## Hg4TeSeS2 (space group Pmm2)
ML-r2SCAN and r2SCAN+rVV10 results
static εr: 22.6